Machine-learning estimates, not calculations

| formula | method | remark | work of separation [J/m^2] |
|---|---|---|---|
| R-3m PtCoO2(01-12) on Pm-3m YPt3(100) | ML-predicted r2SCAN+rVV10 | - | 2.66 |
| WB(001)/CuCrO₂(11̄02) | ML-predicted r2SCAN+rVV10 | this method failed a lab check: work of separation | 2.18 |
| Ni₃N(0001)/BaF₂(111) | ML-predicted r2SCAN+rVV10 | this method failed a lab check: work of separation | 0.75 |
| Ru₂Si(010)/NaAlF₄(010) | ML-predicted r2SCAN+rVV10 | this method failed a lab check: work of separation | 0.35 |
| HfMo₂(110)/YPt₂(110) | ML-predicted r2SCAN+rVV10 | - | 4.7 |
| RuAl(111)/V₂O₅(001) | ML-predicted r2SCAN+rVV10 | this method failed a lab check: work of separation | 2.49 |
| R-3c Ga2O3(01-12) on Fm-3m K2S(110) | ML-predicted r2SCAN+rVV10 | - | 0.83 |
| Fm-3m Ni(110) on Pnma PtGe(001) | ML-predicted r2SCAN+rVV10 | - | 3.39 |
| Co₂FeSi(100)/NiSi₂(111) | ML-predicted r2SCAN+rVV10 | - | 3.72 |
| ScGe₂(010)/TiC(100) | ML-predicted r2SCAN+rVV10 | - | 2.06 |
| TbHg(111)/NbPd₃(101) | ML-predicted r2SCAN+rVV10 | - | 3.66 |
| Mo₂N(100)/Mo₃B₂(110) | ML-predicted r2SCAN+rVV10 | - | 4.61 |
| FePt(001)/Nb₃Te₄(101̄0) | ML-predicted r2SCAN+rVV10 | - | 2.12 |
| Ga₂Te₅(100)/Cs₂O(0001) | ML-predicted r2SCAN+rVV10 | - | 0.38 |
| F-43m ZnSe(110) on I-42d CuAlSe2(103) | ML-predicted r2SCAN+rVV10 | - | 0.44 |
| VB(010)/TaB(001) | ML-predicted r2SCAN+rVV10 | - | 5.54 |
| TiAl(001)/ZrRu(100) | ML-predicted r2SCAN+rVV10 | - | 5.31 |
| Cmcm Pd3Te2(010) on P21/m ZrS3(001) | ML-predicted r2SCAN+rVV10 | this method failed a lab check: work of separation | 0.61 |
| P4bm Ba2TiSi2O8(100) on Pmc21 AlInN2(010) [wurtzite (10-10)] | ML-predicted r2SCAN+rVV10 | - | 1.13 |
| Ti₃Se₄(101̄0)/NiSb(0001) | ML-predicted r2SCAN+rVV10 | - | 2.07 |
| Pm-3m Sc3InN(100) on Im-3m Li(110) | ML-predicted r2SCAN+rVV10 | - | 1.46 |
| P63/mmc Ru(0001) on Fm-3m Au(110) | ML-predicted r2SCAN+rVV10 | - | 3.17 |
| Fm-3m Pd(111) on Cmce CoGe2(110) | ML-predicted r2SCAN+rVV10 | - | 3.66 |
| Ca(111) deposited on BeO(101̄0) | ML-predicted r2SCAN+rVV10 | this method failed a lab check: a work of adhesion's change between two substrates | 0.49 |
| SrGa₄(101)/WSe₂(0001) | ML-predicted r2SCAN+rVV10 | this method failed a lab check: work of separation | 0.72 |
| Ba₂ZnBi₂(010)/RbCl(100) | ML-predicted r2SCAN+rVV10 | - | 0.3 |
| NbIr₃(110)/AlGaAs₂(100) [zincblende (110)] | ML-predicted r2SCAN+rVV10 | this method failed a lab check: work of separation | 3.85 |
| La₂O₂Te(103)/RbSmSe₂(101̄4) | ML-predicted r2SCAN+rVV10 | - | 0.91 |
| TiN(001) deposited on RuB₂(110) | ML-predicted r2SCAN+rVV10 | this method has passed no lab check, and failed one on pairs that react | 2.04 |
| Ru(0001) on TiB(101) (FeB structure) | ML-predicted r2SCAN+rVV10 | this method has passed no lab check, and failed one on pairs that react | 4.64 |
| ZrH₂(101)/Na₂Te(110) | ML-predicted r2SCAN+rVV10 | this method failed a lab check: work of separation | 0.59 |
| YCu₅(0001)/PbSe(110) | ML-predicted r2SCAN+rVV10 | this method failed a lab check: work of separation | 1.5 |